| formula | functional | remark | unrelaxed W_sep [J/m2] |
|---|---|---|---|
| Ti3Ca on amorphous HfSiO4 | ML-r2SCAN | a learned potential made the glass | 2.61 |
| crystalline PdYN2 on amorphous HfO2 | ML-r2SCAN | a learned potential made the glass | 2.25 |
| HfO2 covered by Os3Ti | ML-r2SCAN | a learned potential made the glass | 3.09 |
| ZrO2 covered by crystalline OsZrC2 | ML-r2SCAN | a learned potential made the glass | 2.05 |
| largely disordered AgZn on amorphous ZrO2 | ML-r2SCAN | a learned potential made the glass | 0.82 |
| ZrO2 covered by largely disordered AlCd | ML-r2SCAN | a learned potential made the glass | 1.89 |
| HfO2 covered by ZrPt, interfacial oxygen 4.5 nm⁻² | ML-r2SCAN | a learned potential made the glass | 3.95 |
| crystalline PtW on amorphous HfO2 with 2 O/nm² between them | ML-r2SCAN | a learned potential made the glass | 2.95 |
| Al2O3 covered by TlSb | ML-r2SCAN | a learned potential made the glass | 0.27 |
| SiO2 covered by AlCa | ML-r2SCAN | a learned potential made the glass | 2.19 |
| largely disordered BeW on amorphous HfO2 with 4.5 O/nm² between them | ML-r2SCAN | a learned potential made the glass | 3.13 |
| Al2O3 covered by largely disordered TiTc | ML-r2SCAN | a learned potential made the glass | 3.58 |
| Al2O3 covered by Ir3Au | ML-r2SCAN | a learned potential made the glass | 0.90 |
| HfSiO4 covered by crystalline Ni3Al, interfacial oxygen 7 nm⁻² | ML-r2SCAN | a learned potential made the glass | 2.20 |
| crystalline AlCr on amorphous ZrO2 | ML-r2SCAN | a learned potential made the glass | 2.66 |
| Al2O3 covered by MnAg | ML-r2SCAN | a learned potential made the glass | 0.50 |
| HfO2 covered by LuPt | ML-r2SCAN | a learned potential made the glass | 2.96 |
| Al2O3 covered by largely disordered Y3Mo, interfacial oxygen 7 nm⁻² | ML-r2SCAN | a learned potential made the glass | 3.11 |
| LuRu on amorphous HfSiO4 | ML-r2SCAN | a learned potential made the glass | 2.42 |
| ZrO2 covered by crystalline V3TaN4, interfacial oxygen 4.5 nm⁻² | ML-r2SCAN | a learned potential made the glass | 3.87 |
| HfSiO4 covered by WRe | ML-r2SCAN | a learned potential made the glass | 1.80 |
| Zr3Sr on amorphous Al2O3 | ML-r2SCAN | a learned potential made the glass | 2.52 |
| SiO2 covered by Sr3Co | ML-r2SCAN | a learned potential made the glass | 2.66 |
| Al2O3 covered by crystalline MoScN2 | ML-r2SCAN | a learned potential made the glass | 1.46 |